Estimated by a model fitted to DFT

A substitutional Zr impurity at the Hf site next to a substitutional W impurity at the Hf site in ferroelectric orthorhombic hafnia was studied in ML-predicted HSE, where its binding energy (positive if they attract) (W_Hf(-4) + Zr_Hf(0) → W_Hf–Zr_Hf(-4)) equals 0.17 eV.